Surrogate-model predictions

cubic Mo3Ge (110)/cubic Ca (110) by ML-r²SCAN+rVV10 -> work of separation 2.45 J/m²
trigonal CaMg2N2 (0001)/cubic Tl2PtCl6 (111) by ML-r²SCAN+rVV10 -> work of separation 0.88 J/m²
cubic V3Sb (111)/monoclinic V2O5 (001) by ML-r²SCAN+rVV10 (remark: this method failed a lab check: work of separation) -> work of separation 4.27 J/m²
Pnma NiGe(101) on Cmcm ScGe(001) by ML-r²SCAN+rVV10 -> work of separation 2.37 J/m²
orthorhombic V2B3 (010)/tetragonal TmOI (001) by ML-r²SCAN+rVV10 (remark: this method failed a lab check: work of separation) -> work of separation 0.86 J/m²
I-42m V3S(110) on Fd-3m LuIr2(111) by ML-r²SCAN+rVV10 -> work of separation 4.09 J/m²
film of Ta (110) on Mo5Si3 (101) by ML-r²SCAN+rVV10 (remark: this method has passed no lab check, and failed one on pairs that react) -> work of separation 4.76 J/m²
film of Ba (110) on BaO-terminated BaZrO3 (001) by ML-r²SCAN+rVV10 (remark: this method failed a lab check: a work of adhesion's change between two substrates) -> work of separation 0.66 J/m²